# Predictions of a model fitted to DFT for possibly hypothetical materials (not calculations)

Formula & Space group & Theory & Result \\
\hline
Cd4LaPCl8 & P2_1 & ML-r2SCAN & ε_∞ (r2SCAN) 3.97 \\
MgSiSnPt2Se4 & P-1 & ML-r²SCAN and r²SCAN+rVV10 & clamped-ion dielectric permittivity ε(∞) 14.6 \\
Si4SnHgP4S3 & P-1 & ML-r2SCAN & ε_∞ (r2SCAN) 7.88 \\
C16H19OP & I41/a & ML-HSE06 & clamped-ion dielectric permittivity ε(∞) 2.61 \\
MoAlZnS4 & Imm2 & ML-r2SCAN & ε_∞ (r2SCAN) 7.72 \\
Sn7Ca2O16 & P-4b2 & ML-r2SCAN & clamped-ion dielectric permittivity ε(∞) 3.60 \\
AgGaO3 & Pbcm & ML-HSE06 & clamped-ion dielectric permittivity ε(∞) 6.34 \\
GaCs3S3 & P2_1/c & ML-r²SCAN and r²SCAN+rVV10 & clamped-ion dielectric permittivity ε(∞) 3.60 \\
Y2Ag2Sn3GeSe8 & Fmm2 & ML-r²SCAN and r²SCAN+rVV10 & clamped-ion dielectric permittivity ε(∞) 14.5 \\
Sr6YRhLa6O18 & R-3 & ML-r2SCAN & clamped-ion dielectric permittivity ε(∞) 4.18 \\
neodymium vanadate & Cmcm & ML-r2SCAN & clamped-ion dielectric permittivity ε(∞) 3.69 \\
PdSe2O6 & P2_1/c & ML-r2SCAN & clamped-ion dielectric permittivity ε(∞) 5.59 \\
Cu5O10P2 & P-1 & ML-r²SCAN and HSE06 & clamped-ion dielectric permittivity ε(∞) 3.52 \\
Ag2CuNbSe4 & Fddd & ML-HSE06 & clamped-ion dielectric permittivity ε(∞) 6.23 \\
Gd2CrSiO8 & I-4m2 & ML-HSE06 & clamped-ion dielectric permittivity ε(∞) 3.72 \\
barium zinc tantalate & P2_1/c & ML-r2SCAN & clamped-ion dielectric permittivity ε(∞) 4.43 \\
Ga2FeBiO6 & C2/m & ML-HSE06, on the structure from r²SCAN+U & clamped-ion dielectric permittivity ε(∞) 4.68 \\
Ba3Sr4SnAs8 & P-62m & ML-HSE06 & clamped-ion dielectric permittivity ε(∞) 7.81 \\
Zn3SSe2 & Cc & ML-r2SCAN & ε_∞ (r2SCAN) 6.12 \\
SnInAgSe4 & I-4 & ML-HSE06 & clamped-ion dielectric permittivity ε(∞) 7.02 \\
Sr6HgO7 & R3 & ML-r2SCAN & ε_∞ (r2SCAN) 3.93 \\
SnSrS2 & Cm & ML-HSE06 & clamped-ion dielectric permittivity ε(∞) 9.6 \\
SrIn2ZrN4 & R-3m & ML-HSE06 & clamped-ion dielectric permittivity ε(∞) 7.13 \\
Fr3IrF6 & C2/m & ML-r2SCAN & clamped-ion dielectric permittivity ε(∞) 2.56 \\